ScBO3 (P-1) was studied in ML-HSE06, where its predicted bandgap energy equals 6.26 eV.

Within an ML model of an optimally tuned hybrid with spin-orbit coupling, Sc2Si2O7 (P21/c) is found to have a predicted bandgap energy of 8.10 eV.

Within ML-HSEsol, CdSe2 (P3221) is found to have a predicted bandgap energy of 1.44 eV.

C8H24N2O4S (P42/nmc) was studied in ML-HSE06, where its predicted bandgap energy equals 6.71 eV.

Within ML-HSE06, Ba5Nb4O15 (C2/m) is found to have a predicted bandgap energy of 4.14 eV.

Within ML-DD-r2SCANH with spin-orbit coupling, ZrTi2N4 (Pnma) is found to have a predicted bandgap energy of 0.82 eV.

Li8PuS6 (R-3) was studied in ML-HSE06, where its predicted bandgap energy equals 1.99 eV.

Ba3Sn4P6 (P21/m) was studied in ML-HSE06, where its predicted bandgap energy equals 1.12 eV.

Within ML-HSE06, C10H22N2O4Ca (C2/c) is found to have a predicted bandgap energy of 6.45 eV.

Within ML-HSE06, KLiSn2Te3 (Pmn21) is found to have a predicted bandgap energy of 0.98 eV.

Within ML-HSE06, Sc2S3 (R-3c) is found to have a predicted bandgap energy of 2.65 eV.

Si4Ni9TeO20 (P4/nmm) was studied in ML-HSE06, where its predicted bandgap energy equals 3.50 eV.

ZnBe3Te4 (R3m) was studied in ML-HSE06, where its predicted bandgap energy equals 2.35 eV.

Within ML-HSEsol, AuSnF3 (P-1) is found to have a predicted bandgap energy of 0.16 eV.

Li2MgSnTe4 (I-42m) was studied in ML-HSE06, where its predicted bandgap energy equals 1.74 eV.

C8H5NiS3Se2 (P21) was studied in ML-HSE06, where its predicted bandgap energy equals 1.35 eV.

Within ML-HSE06, C8Cl7F3O6BaS (P-1) is found to have a predicted bandgap energy of 5.11 eV.

Mn2SCl2 (P-3m1) was studied in ML-HSE06, where its predicted bandgap energy equals 3.61 eV.

Within ML-HSE06, MgTa2O6 (P42/mnm) is found to have a predicted bandgap energy of 4.50 eV.

Ca2TiGeO6 (P4/mmm) was studied in ML-HSE06, where its predicted bandgap energy equals 3.39 eV.

Within ML-HSE06, Sr2MnF6 (P-3m1) is found to have a predicted bandgap energy of 5.80 eV.

Within ML-GW (G0W0@r2SCAN), Mg12Zn3SnSe16 (I-43m) is found to have a predicted bandgap energy of 2.59 eV.

Within ML-HSE06, Ba2InTaO6 (Fm-3m) is found to have a predicted bandgap energy of 5.84 eV.

Within ML-HSE06, LiFe4O8 (R-3m) is found to have a predicted bandgap energy of 0.06 eV.